Machine-learning estimates for real and hypothetical materials (not simulated directly)

Formula  Functional  Remark  Result
melt-quenched amorphous As₁₇Te₈₃  ML-r2SCAN+D3  a learned potential made the glass  estimated band gap excluding tail states 0.9 eV
melt-quenched amorphous Si₀.₇₇Mg₀.₂₃O₁.₇₇  ML-HSE06  a learned potential made the glass  estimated energy gap including band tails 5.6 eV
melt-quenched amorphous Si₀.₆₇Ti₀.₃₃OxNy (N/(N+O) = 0.28)  ML-HSE06  a learned potential made the glass  estimated energy gap including band tails 3.1 eV
amorphous La51Sr33As16 oxide  ML-r2SCAN  a learned potential made the glass  estimated energy gap including band tails 3.5 eV
amorphous Ge47Sb13As24Te16  ML-HSE06  a learned potential made the glass  estimated band gap excluding tail states 1.3 eV
amorphous Ge26Sb19As6S49  ML-r2SCAN+D3  a learned potential made the glass  estimated band gap excluding tail states 1.6 eV
melt-quenched amorphous Si₀.₇₉Mg₀.₁₁La₀.₁OxNy (N/(N+O) = 0.33)  ML-HSE06  a learned potential made the glass  estimated energy gap including band tails 4.5 eV
amorphous Si46Th33Mg21 oxynitride with 7% N  ML-r2SCAN  a learned potential made the glass  estimated energy gap including band tails 3.8 eV